Estimates for ideal, clean interfaces

crystal	theory	remark	interfacial work of separation [J/m^2]
P63/mmc AuSn(10-10) on P4/mmm CuAu(110)	estimated r2SCAN+rVV10	-	1.77
Ru5Si3 (010) [Pbam] deposited on Co (111) [Fm-3m]	estimated r2SCAN+rVV10	-	3.98
YGe (010) [Cmcm] deposited on RbNdSe2 (10-11) [R-3m]	estimated r2SCAN+rVV10	this method failed a lab check: work of separation	0.76
SiC (100) [F-43m] deposited on CdZnTe2 (100) [P-4m2] [zincblende (110)]	estimated r2SCAN+rVV10	-	2.26
Ti2AlN (0001) [P6_3/mmc] deposited on PrOI (001) [P4/nmm]	estimated r2SCAN+rVV10	this method failed a lab check: work of separation	0.72
NbB2 (11-20) [P6/mmm] deposited on NiSb2 (010) [Pnnm]	estimated r2SCAN+rVV10	-	1.65
Pm-3m HoTl(100) on Fd-3m ZnGa2O4(100)	estimated r2SCAN+rVV10	this method failed a lab check: work of separation	4.22
4H SiC (0001)B deposited on MoS2 (0001) [R3m]	estimated r2SCAN+rVV10	-	0.64
LaMg (110) [Pm-3m] deposited on CoPt (101) [P4/mmm]	estimated r2SCAN+rVV10	-	3.51
PdS (101) [P4_2/m] deposited on SnTe (110) [Fm-3m]	estimated r2SCAN+rVV10	-	1.06
Mo (110) [Im-3m] deposited on NiAl (111) [Pm-3m]	estimated r2SCAN+rVV10	-	4.28
Fm-3m Cs2SnCl6(111) on P63mc CdSe(10-10)	estimated r2SCAN+rVV10	-	0.21
Ta2Se3 (10-1) [P2_1/m] deposited on SiO2 (001) [I-42d]	estimated r2SCAN+rVV10	this method failed a lab check: work of separation	0.86
LiAlGe (110) [F-43m] deposited on BaAgSb (10-10) [P6_3/mmc]	estimated r2SCAN+rVV10	-	0.78
RbHoS2 (11-20) [R-3m] deposited on YCuS2 (001) [Pnma]	estimated r2SCAN+rVV10	-	0.54
P6/mmm BaAg5(0001) on Fm-3m TiN(100)	estimated r2SCAN+rVV10	-	1.23
GaAs (110) [F-43m] deposited on Ba3V2O8 (0001) [R-3m]	estimated r2SCAN+rVV10	-	0.34
R-3c LaAlO3(01-12) on P21/m HfSe3(001)	estimated r2SCAN+rVV10	-	0.37
Ta2AlC (0001) [P6_3/mmc] deposited on WB (001) [I4_1/amd]	estimated r2SCAN+rVV10	-	5.86
Ti3Al (0001) [P6_3/mmc] deposited on Zr3AlN (001) [Cmcm]	estimated r2SCAN+rVV10	-	3.36
Ru (0001)/AlF3 (11−20)	estimated r2SCAN+rVV10	this method failed a lab check: a work of adhesion's change between two substrates	0.36
ZnTe (110) [F-43m] deposited on RbTmO2 (0001) [R-3m]	estimated r2SCAN+rVV10	-	0.23
Ca (111)/Al-ended Ti2AlN (0001)	estimated r2SCAN+rVV10	this method has passed no lab check, and failed one on pairs that react	1.73
SrTl (110) [Pm-3m] deposited on TiS3 (001) [P2_1/m]	estimated r2SCAN+rVV10	this method failed a lab check: work of separation	1.16